Machine-learning estimates, not calculations

Im-3m Na(110) on F-43m LiZnN(110); ML-r2SCAN+rVV10 (remark: this method failed a lab check: work of separation); interfacial work of separation: 0.74 J/m^2
Pbcn W2C(101) on Fm-3m Au(111); ML-r2SCAN+rVV10; interfacial work of separation: 3.47 J/m^2